Surrogate-model predictions

Compound	Theory	Remark	W_sep [J/m^2]
hexagonal MoC(10-10) grown on cubic BAs(110)	estimated r2SCAN+rVV10	this method failed a lab check: work of separation	2.73
I-42d CuAlSe2(110) on R3c BiFeO3(11-20)	estimated r2SCAN+rVV10	-	1.62
P4mm BaTiO3(100) on Fm-3m NaI(100)	estimated r2SCAN+rVV10	-	0.43
hexagonal LaCu2(0001) grown on hexagonal AuSn(10-10)	estimated r2SCAN+rVV10	-	2
orthorhombic Ag2SO4(011) grown on cubic InSb(110)	estimated r2SCAN+rVV10	-	0.67
Zn(0001) bonded to NaTaO3(001)	estimated r2SCAN+rVV10	this method failed a lab check: a work of adhesion's change between two substrates	0.56
orthorhombic Ca3SiO(100) grown on trigonal SiO2(10-11)	estimated r2SCAN+rVV10	-	2.33
P-Ti3AlC(100) grown on cubic ScAl3(110)	estimated r2SCAN+rVV10	-	3.01
P4/mbm V3B2(100) on P6/mmm YB2(11-20)	estimated r2SCAN+rVV10	-	5.27
Fm-3m LaMg3(110) on P-6m2 WC(10-10)	estimated r2SCAN+rVV10	-	3.25
tetragonal AgTcO4(001) grown on orthorhombic CdP2(100)	estimated r2SCAN+rVV10	-	0.68
hexagonal close-packed Os(0001) grown on tetragonal CdAs2(110)	estimated r2SCAN+rVV10	this method failed a lab check: work of separation	2.08
hexagonal Ta5N6(0001) grown on β-Ta2N(0001)	estimated r2SCAN+rVV10	-	3.35
Pm-3m BaNbO3(100) on F-43m InP(110)	estimated r2SCAN+rVV10	this method failed a lab check: work of separation	0.98
rhombohedral MgCN2(01-12) grown on tetragonal SnO2(110)	estimated r2SCAN+rVV10	-	0.91
monoclinic Ir4Si5(001) grown on orthorhombic CaZrO3(010)	estimated r2SCAN+rVV10	this method failed a lab check: work of separation	1.77